Machine-learning estimates, not calculations

1. R-3m Pt3Te4(0001) on I4/m Ti5Se4(100): ML-estimated r²SCAN+rVV10 W_sep 0.49 J m⁻²
2. orthorhombic CuSe2(010) with a hexagonal Tc(10-11) overlayer: ML-estimated r²SCAN+rVV10 W_sep 3.08 J m⁻²
3. hexagonal Hf5Al3N(10-11) with a monoclinic ZrTe3(001) overlayer: ML-estimated r²SCAN+rVV10 W_sep 1.84 J m⁻²
4. SnSe(100) (Pnma) with a C54 RuAl2(001) overlayer: ML-estimated r²SCAN+rVV10 W_sep 1.17 J m⁻²
5. fcc Cu(111) with a rhombohedral Ni3Se2(01-12) overlayer: ML-estimated r²SCAN+rVV10 W_sep 1.35 J m⁻²
6. B2 TmTl(111) with a cubic HfRu(111) overlayer: ML-estimated r²SCAN+rVV10 W_sep 3.37 J m⁻²
7. tetragonal InGaAs2(001) [zincblende (100)] with an orthorhombic Rh2S3(100) overlayer: ML-estimated r²SCAN+rVV10 W_sep 1.26 J m⁻²
8. zircon-type HfSiO4(110) with a cubic CaTe(100) overlayer: ML-estimated r²SCAN+rVV10 W_sep 0.51 J m⁻²